Estimated by a model fitted to DFT

We ran surrogate r2SCAN+rVV10 on Ca(001) on top of Ta-terminated TaN(0001) (tungsten carbide type) (remark: this method has passed no lab check, and failed one on pairs that react) and found that its work of separation (WoS) is 2.49 J/m².
When cubic ZrN(100) grown on rock-salt NdS(100) is calculated with surrogate r2SCAN+rVV10, the work of interfacial separation is 1.09 J/m².
When cubic Ca(111) grown on cubic ScAl3(110) is calculated with surrogate r2SCAN+rVV10, the work of interfacial separation is 1.63 J/m².
When trigonal Ti3O(10-10) grown on rhombohedral Ni3C(01-12) is calculated with surrogate r2SCAN+rVV10, the work of interfacial separation is 5.03 J/m².
When hexagonal La(0001) grown on cubic KMnF3(111) is calculated with surrogate r2SCAN+rVV10 (remark: this method failed a lab check: work of separation), the work of interfacial separation is 2.32 J/m².
When Pnma IrGe(001) on P42/mnm MoO2(100) is calculated with surrogate r2SCAN+rVV10, the work of interfacial separation is 1.05 J/m².
We ran surrogate r2SCAN+rVV10 on hexagonal NbSe2(0001) grown on rhombohedral RbTmO2(0001) (remark: this method failed a lab check: work of separation) and found that its work of interfacial separation is 0.51 J/m².
We ran surrogate r2SCAN+rVV10 on P-3m1 Ti2O(0001) on Ibam Ti6Ge5(010) and found that its work of interfacial separation is 4.29 J/m².
When cubic YZn(100) grown on rock-salt HoAs(100) is calculated with surrogate r2SCAN+rVV10, the work of interfacial separation is 1.93 J/m².
We ran surrogate r2SCAN+rVV10 on hexagonal AlB2(0001) grown on cuprite Cu2O(111) (remark: this method failed a lab check: work of separation) and found that its work of interfacial separation is 2.68 J/m².
We ran surrogate r2SCAN+rVV10 on cubic C(111) grown on orthorhombic SrZnO2(100) and found that its work of interfacial separation is 1.5 J/m².
We ran surrogate r2SCAN+rVV10 on Pt(001) on TiC(001) (rock salt structure) (remark: this method has passed no lab check, and failed one on pairs that react) and found that its work of separation (WoS) is 3.38 J/m².
We ran surrogate r2SCAN+rVV10 on hexagonal VP(10-10) grown on orthorhombic CoB(110) and found that its work of interfacial separation is 3.87 J/m².
When cubic CoAl(111) grown on CaFe2O4-type SrY2O4(100) is calculated with surrogate r2SCAN+rVV10 (remark: this method failed a lab check: work of separation), the work of interfacial separation is 1.11 J/m².
We ran surrogate r2SCAN+rVV10 on P41212 TeO2(110) on Immm K2PtS2(001) and found that its work of interfacial separation is 0.8 J/m².
When P4/mmm CoPt(100) on I-42d CdSiAs2(110) is calculated with surrogate r2SCAN+rVV10 (remark: this method failed a lab check: work of separation), the work of interfacial separation is 2.5 J/m².
We ran surrogate r2SCAN+rVV10 on B2 ErMg(100) grown on tetragonal Hf3Te2(001) and found that its work of interfacial separation is 1.68 J/m².
We ran surrogate r2SCAN+rVV10 on hexagonal Ru2B3(10-12) grown on hexagonal InGaO3(0001) (remark: this method failed a lab check: work of separation) and found that its work of interfacial separation is 2.28 J/m².
When Co(0001) on top of rhombohedral perovskite-structured LaAlO3(11−20) is calculated with surrogate r2SCAN+rVV10 (remark: this method failed a lab check: a work of adhesion's change between two substrates), the work of separation (WoS) is 1.36 J/m².
We ran surrogate r2SCAN+rVV10 on D03 Fe3Al(111) grown on hcp Er(0001) and found that its work of interfacial separation is 3.33 J/m².
We ran surrogate r2SCAN+rVV10 on monoclinic Ir4Si5(001) grown on L12 ThRh3(100) and found that its work of interfacial separation is 5.83 J/m².
When orthorhombic ZrPtGe(001) grown on tetragonal Hf2Si(001) is calculated with surrogate r2SCAN+rVV10, the work of interfacial separation is 4.11 J/m².
When orthorhombic Y4C5(010) grown on tetragonal Ta2Ni(110) is calculated with surrogate r2SCAN+rVV10, the work of interfacial separation is 4.19 J/m².
We ran surrogate r2SCAN+rVV10 on orthorhombic Cu2GeTe3(121) grown on orthorhombic PtGe(011) and found that its work of interfacial separation is 0.96 J/m².
When P-31m Ta2N(0001) on P63/mmc Re(10-11) is calculated with surrogate r2SCAN+rVV10, the work of interfacial separation is 6.6 J/m².
When spinel MgIn2S4(100) grown on cubic ZnS(100) is calculated with surrogate r2SCAN+rVV10, the work of interfacial separation is 1.77 J/m².
When trigonal CaO2H2(0001) grown on cubic ZrO2(111) is calculated with surrogate r2SCAN+rVV10, the work of interfacial separation is 0.54 J/m².
We ran surrogate r2SCAN+rVV10 on orthorhombic IrGe(101) grown on cubic InP(111)B (remark: this method failed a lab check: work of separation) and found that its work of interfacial separation is 2.2 J/m².
When P63/mmc Ti3Al(10-10) on Cmcm TiSi2(010) is calculated with surrogate r2SCAN+rVV10, the work of interfacial separation is 4.05 J/m².
When trigonal Co2AlSi2(0001) grown on orthorhombic CaSO4(001) is calculated with surrogate r2SCAN+rVV10 (remark: this method failed a lab check: work of separation), the work of interfacial separation is 0.33 J/m².
When Fm-3m Co2FeAl(100) on Fm-3m PtIn2(111) is calculated with surrogate r2SCAN+rVV10, the work of interfacial separation is 2.32 J/m².
When Cmcm SrSn(111) on P213 FeSi(110) is calculated with surrogate r2SCAN+rVV10 (remark: this method failed a lab check: work of separation), the work of interfacial separation is 1.84 J/m².